Surrogate-model predictions for known or invented materials (not first-principles results):

## Ba8 F4 Na2 O7 (R-3, no. 148)
ML-HSE results
predicted band gap Eg: 4.18 eV

## Ba4 F23 Nb3 (Cc, no. 9)
ML-HSE results
predicted band gap Eg: 6.27 eV